Surrogate-model predictions

formula	space group	case	functional	remark	result
zinc-blende GaSb	F-43m	Mo on Ga's site next to S on Sb's site	ML-HSE06 hybrid DFT	shallow levels aren't counted	transition level above valence band (+2/+1) 0.11 eV
cubic diamond (carbon)	-	complex of a substitutional nitrogen dopant and a cobalt interstitial defect	surrogate HSE06 hybrid DFT	shallow levels aren't counted	transition level above valence band (0/-1) 5.11 eV
rutile tin dioxide	-	complex of iron replacing tin and a vanadium interstitial defect	estimated HSE06 hybrid DFT	shallow levels aren't counted	transition level above valence band (+3/+2) 1.93 eV
polar orthorhombic hafnium oxide	Pca2_1	complex of lutetium replacing hafnium and phosphorus replacing oxygen	estimated HSE06 hybrid DFT	shallow levels aren't counted	transition level above valence band (+2/0) 2.6 eV
monoclinic ZrO2	P21/c	Al on Zr's site next to a vacancy of Zr	surrogate HSE06 hybrid DFT	shallow levels aren't counted	transition level above valence band (0/-1) 1.21 eV
aluminum arsenide	-	complex of rhenium replacing aluminum and tin replacing aluminum	surrogate HSE06 hybrid DFT	shallow levels aren't counted	transition level above valence band (+2/+1) 0.68 eV
IGZO	P2/m	complex of titanium replacing zinc and a fluorine interstitial defect, long-range-ordered alloy	estimated HSE06 hybrid DFT	shallow levels aren't counted	transition level above valence band (+2/+1) 0.16 eV
sinoite (disilicon dinitride oxide)	-	complex of a chlorine interstitial defect and a silicon self-interstitial	surrogate HSE06 hybrid DFT	shallow levels aren't counted	transition level above valence band (-1/-3) 5.96 eV
gallium nitride	-	complex of a chlorine interstitial defect and a copper interstitial defect	ML-predicted HSE06 hybrid DFT	shallow levels aren't counted	transition level above valence band (+1/0) 2.13 eV
wurtzite beryllium oxide	-	complex of calcium replacing beryllium and magnesium replacing beryllium	estimated HSE06 hybrid DFT	shallow levels aren't counted	transition level above valence band (+1/0) 0.79 eV
wurtzite AlN	P63mc	Sb on Al's site next to interstitial N	ML-predicted HSE06 hybrid DFT	shallow levels aren't counted	transition level above valence band (-1/-3) 5.03 eV
hafnon (hafnium silicate)	-	complex of boron replacing silicon and tantalum replacing silicon	ML-HSE06 hybrid DFT	shallow levels aren't counted	transition level above valence band (+2/+1) 0.34 eV
monoclinic gallium oxide	-	complex of titanium replacing gallium and a chromium interstitial defect	surrogate HSE06 hybrid DFT	shallow levels aren't counted	transition level above valence band (+4/+3) 0.98 eV
β-silicon nitride	-	complex of hafnium replacing silicon and a silicon vacancy	surrogate HSE06 hybrid DFT	shallow levels aren't counted	transition level above valence band (-3/-4) 3.27 eV
HfZrO4	Pc	N on O's site next to interstitial O, an ordered alloy	ML-HSE06 hybrid DFT	shallow levels aren't counted	transition level above valence band (+5/+3) 1.03 eV
4H-silicon carbide	-	complex of scandium replacing silicon and vanadium replacing carbon	ML-HSE06 hybrid DFT	shallow levels aren't counted	transition level above valence band (0/-1) 2.52 eV
silicon	-	complex of a substitutional silver dopant and a substitutional carbon dopant	ML-predicted HSE06 hybrid DFT	shallow levels aren't counted	transition level above valence band (+1/0) 0.11 eV
indium phosphide	-	complex of sulfur replacing phosphorus and a chromium interstitial defect	ML-estimated HSE06 hybrid DFT	shallow levels aren't counted	transition level above valence band (+2/+1) 0.6 eV
cuprite cuprous oxide	-	complex of carbon replacing oxygen and iron replacing copper	ML-estimated HSE06 hybrid DFT	shallow levels aren't counted	transition level above valence band (0/-1) 1.43 eV
gallium arsenide	-	complex of scandium replacing gallium and a fluorine interstitial defect	surrogate HSE06 hybrid DFT	shallow levels aren't counted	transition level above valence band (+1/-1) 0.2 eV
bixbyite scandium oxide	-	complex of carbon replacing scandium and iodine replacing oxygen	ML-estimated HSE06 hybrid DFT	shallow levels aren't counted	transition level above valence band (0/-2) 4.35 eV
zinc telluride	-	complex of chlorine replacing tellurium and hafnium replacing zinc	estimated HSE06 hybrid DFT	shallow levels aren't counted	transition level above valence band (+3/+1) 0.84 eV
tetragonal germanium dioxide	-	complex of iodine replacing oxygen and nitrogen replacing oxygen	ML-HSE06 hybrid DFT	shallow levels aren't counted	transition level above valence band (+3/+2) 0.38 eV
rhombohedral perovskite lanthanum aluminate	-	complex of nitrogen replacing oxygen and rhenium replacing aluminum	ML-HSE06 hybrid DFT	shallow levels aren't counted	transition level above valence band (-1/-2) 4.96 eV